stack of two InCu2Se4 monolayers
functional: ML-r²SCAN+rVV10
remark: this method failed a lab check
work of separation: 0.389 J/m2

CuGa4 [Im-3m]
functional: ML-r2SCAN
rigidity modulus: 22.9 GPa